Machine-learning estimates, not calculations

According to estimated r2SCAN+rVV10, Co2FeAl(110) [Fm-3m] with a W(111) [Im-3m] overlayer has an ideal work of separation of 4.42 J/m².
At the estimated r2SCAN+rVV10 level, Li3Sb(111) [Fm-3m] with a BN(0001) [P63/mmc] overlayer shows an ideal work of separation of 0.3 J/m².
At the estimated r2SCAN+rVV10 level, Re(0001) deposited on α-silicon nitride-structured Si3N4(0001) (remark: this method failed its lab check) shows an ideal work of separation of 2.57 J/m².
At the estimated r2SCAN+rVV10 level, BaGeF6(11-20) [R-3m] with an Ag3Sn(001) [Pmmn] overlayer (remark: this method failed a lab check: work of separation) shows an ideal work of separation of 0.34 J/m².
At the estimated r2SCAN+rVV10 level, AgAlS2(101) [I-42d] with a CdGeAs2(100) [I-42d] overlayer shows an ideal work of separation of 0.71 J/m².
According to estimated r2SCAN+rVV10, Cu(100) [Fm-3m] with a Zr5Te4(110) [I4/m] overlayer has an ideal work of separation of 1.7 J/m².
According to estimated r2SCAN+rVV10, KInTe2(110) [I4/mcm] with a HfO2(111) [P21/c] overlayer has an ideal work of separation of 0.44 J/m².
According to estimated r2SCAN+rVV10, Cmcm Pd3S(110) on Pm-3m CsPbCl3(110) (remark: this method failed a lab check: work of separation) has an ideal work of separation of 0.62 J/m².
At the estimated r2SCAN+rVV10 level, P4/mmm TiAlN2(001) [rock salt (100)] on Cmcm BaPd(010) shows an ideal work of separation of 0.89 J/m².
At the estimated r2SCAN+rVV10 level, RbLuO2(0001) [R-3m] with a Pb(100) [Fm-3m] overlayer (remark: this method failed a lab check: work of separation) shows an ideal work of separation of 0.37 J/m².
At the estimated r2SCAN+rVV10 level, Ni(111) deposited on BeAl2O4(101) (remark: this method failed a lab check: a work of adhesion's change between two substrates) shows an ideal work of separation of 1.43 J/m².
According to estimated r2SCAN+rVV10, P-6m2 MoC(11-20) on P63/mmc Nb2GaC(0001) has an ideal work of separation of 5.04 J/m².